Properties predicted by machine learning for possibly hypothetical materials.

- Rb3H3As2O8 (P1, triclinic): ML-r²SCAN bulk elastic modulus 26.2 GPa
- Ti3Co2NiC6 (Cmmm), (010) surface: ML-r²SCAN workfunction 4.47 eV
- NiPtO2 (R-3m), O migration by the vacancy mechanism, path: the easiest: ML-r2SCAN+U on a learned potential's paths diffusion barrier 3.38 eV
- Ca4MgHgAs4 (P21, monoclinic), point defect Ca_Hg: ML-r2SCAN with HSE06 band edges (remark: further charges may be stable) ε(0/+) − Ev 0.01 eV
- CaY4Sc2 (R-3m): ML-r²SCAN plasma frequency 1.78 eV
- Na2CuP (Pnma), (001) surface: ML-r²SCAN IP 2.64 eV
- Ni6TiO8(100) surface (C2/m, monoclinic): ML-r²SCAN surface energy σ 1.01 J m-2
- amorphous Al0.57La0.34Y0.09O1.5: ML-r2SCAN+rVV10 (remark: a learned potential made the glass) density 4.61 g/cc
- La4Y12Se9O3 (R-3m, rhombohedral): ML-r²SCAN electron-phonon resistivity at 300 K 110 uOhm cm
- amorphous Ge34Sb33Se33: ML-r2SCAN+rVV10 (remark: a learned potential made the glass) E-modulus 32.5 GPa
- Sr6TeSe3S2 (C2/m, monoclinic): ML-r2SCAN+rVV10 electron band mass 0.40 m_0
- LuIr4Ge2(100) surface (P42/mnm, tetragonal): ML-r²SCAN workfunction 3.92 eV